A fitted model's guesses for materials that may not exist (not simulated directly):

Task: estimate the ML-r2SCAN+rVV10 result for a neutral Ba vacancy in Ba3Pd2S (space group P63/mmc) (Ba-rich).
Answer: energy of formation 2.8 eV

Q: What does ML-r2SCAN meta-GGA give for a neutral missing silver atom in Ag$_2$ScSi (space group P-6m2, hexagonal) (Ag-rich conditions)?
A: The energy of formation is 0.7 eV.

Task: estimate the ML-r2SCAN+rVV10 result for a neutral missing sulfur atom in As$_{16}$Ga$_5$Hf$_{25}$S$_{24}$ (space group C2/m, monoclinic) (S-rich conditions).
Answer: energy of formation 4.3 eV

Q: What does ML-r2SCAN+rVV10 give for a neutral missing tellurium atom in GaSb$_3$Te$_4$ (space group Cmmm, orthorhombic) (Te-rich conditions)?
A: The energy of formation is 1.1 eV.

Task: estimate the ML-r2SCAN meta-GGA result for a neutral missing antimony atom in PdSb$_2$Y$_2$ (space group P6$_3$mc, hexagonal) (Sb-rich conditions).
Answer: energy of formation 3.4 eV

Q: What does ML-r2SCAN meta-GGA give for a neutral missing germanium atom in FeGe$_3$Pt$_4$Y$_2$ (space group P-4m2, tetragonal) (Ge-rich conditions)?
A: The energy of formation is 1.6 eV.

Q: What does ML-r2SCANh give for a neutral Se vacancy in Cu2Ta2TeSe3 (space group C2) (Se-rich)?
A: The energy of formation is 3.7 eV.

Task: estimate the ML-r2SCAN+rVV10 result for a neutral missing tellurium atom in ordered Hg$_{0.8}$Zn$_{0.2}$Te (space group I-4, tetragonal) (Te-rich conditions).
Answer: energy of formation 1.6 eV

Q: What does ML-r2SCAN meta-GGA give for a neutral missing cobalt atom in Co$_2$In$_3$Pd$_3$ (space group P4/mmm, tetragonal) (Co-rich conditions)?
A: The energy of formation is 0.2 eV.

Task: estimate the ML-r2SCAN meta-GGA result for a neutral missing selenium atom in Be$_4$HgSe$_3$Te (space group Cm, monoclinic) (Se-rich conditions).
Answer: energy of formation 3.7 eV

Q: What does ML-r2SCAN+rVV10 give for a neutral missing tellurium atom in Bi$_7$Sb$_8$ScTe$_{24}$ (space group P1, triclinic) (Te-rich conditions)?
A: The energy of formation is 1.4 eV.

Q: What does ML-HSE06 hybrid DFT give for a neutral O vacancy in NpO(AsO4) (space group C2/c) (O-rich)?
A: The energy of formation is 2.1 eV.

Task: estimate the ML-r2SCAN meta-GGA result for a neutral Ir vacancy in IrCa (space group P4/mmm) (Ir-rich).
Answer: energy of formation 0.7 eV

Task: estimate the ML-r2SCAN meta-GGA result for a neutral missing zinc atom in Pt$_2$Si$_2$Zn (space group P4/nmm, tetragonal) (Zn-rich conditions).
Answer: energy of formation 0.7 eV

Task: estimate the ML-r2SCAN meta-GGA result for a neutral missing oxygen atom in Fr$_2$O$_4$Ru (space group Pnma, orthorhombic) (O-rich conditions).
Answer: energy of formation 2.2 eV

Q: What does ML-r2SCAN meta-GGA give for a neutral missing zirconium atom in Ga$_2$Ge$_2$Zr (space group I4/mmm, tetragonal) (Zr-rich conditions)?
A: The energy of formation is 1.6 eV.

Task: estimate the ML-r2SCAN meta-GGA result for a neutral missing sulfur atom in Cs$_2$S$_3$Ti (space group Cmcm, orthorhombic) (S-rich conditions).
Answer: energy of formation 3.6 eV

Q: What does ML-r2SCAN meta-GGA give for a neutral missing oxygen atom in AgAsO$_3$ (space group R-3, rhombohedral) (O-rich conditions)?
A: The energy of formation is 2.9 eV.

Task: estimate the ML-r2SCAN+U result for a neutral missing oxygen atom in Ni$_2$O$_3$V (space group Immm, orthorhombic) (O-rich conditions).
Answer: energy of formation 4.9 eV

Task: estimate the ML-r2SCAN meta-GGA result for a neutral missing zinc atom in CuScZn (space group P-62m, hexagonal) (Zn-rich conditions).
Answer: energy of formation 1.6 eV

Q: What does ML-r2SCAN meta-GGA give for a neutral C vacancy in ScNbC2 (space group R3m) (C-rich)?
A: The energy of formation is 0.1 eV.

Task: estimate the ML-r2SCAN+rVV10 result for a neutral missing oxygen atom in BiO$_6$RhRu (space group C2, monoclinic) (O-rich conditions).
Answer: energy of formation 2.1 eV

Q: What does ML-r2SCAN meta-GGA give for a neutral missing ruthenium atom in Hg$_2$La$_2$Pr$_2$Ru (space group C2/m, monoclinic) (Ru-rich conditions)?
A: The energy of formation is 0.8 eV.

Q: What does ML-r2SCAN meta-GGA give for a neutral missing boron atom in BBi$_3$MoO$_9$ (space group P6$_3$, hexagonal) (B-rich conditions)?
A: The energy of formation is 8.2 eV.

Q: What does ML-r2SCAN meta-GGA give for a neutral missing silver atom in Ag$_4$Cd$_6$In$_7$Na$_3$S$_{20}$ (space group I-4, tetragonal) (Ag-rich conditions)?
A: The energy of formation is 1.3 eV.

Task: estimate the ML-r2SCAN+D4 result for a neutral missing tellurium atom in CoTe (space group P6$_3$/m, hexagonal) (Te-rich conditions).
Answer: energy of formation 2.4 eV

Task: estimate the ML-r2SCAN meta-GGA result for a neutral missing sulfur atom in AuS$_2$Tl (space group I-42d, tetragonal) (S-rich conditions).
Answer: energy of formation 0.7 eV

Task: estimate the ML-r2SCAN meta-GGA result for a neutral missing oxygen atom in perovskite GaNdO$_3$ (O-rich conditions).
Answer: energy of formation 5.7 eV

Task: estimate the ML-r2SCAN meta-GGA result for a neutral In vacancy in Fe3Co4In (space group Im-3m) (In-rich).
Answer: energy of formation 2.0 eV

Task: estimate the ML-r2SCAN meta-GGA result for a neutral missing oxygen atom in Li$_3$MnNb$_4$O$_{12}$ (space group P1, triclinic) (O-rich conditions).
Answer: energy of formation 5.6 eV

Task: estimate the ML-r2SCAN+rVV10 result for a neutral missing sulfur atom in Ag$_5$Ba$_2$CeS$_6$ (space group C2/m, monoclinic) (S-rich conditions).
Answer: energy of formation 2.5 eV

Q: What does ML-r2SCAN meta-GGA give for a neutral missing nitrogen atom in AuLi$_{13}$N$_{14}$Zr$_7$ (space group P3, trigonal) (N-rich conditions)?
A: The energy of formation is 2.9 eV.